Estimates from a network trained on simulations for possibly hypothetical materials (not simulated directly).

With ML-r²SCAN+rVV10, we obtain for Mg₄Sc₄Te₅Se₅ [R3m] a mean electron effective mass of 0.86 m_e.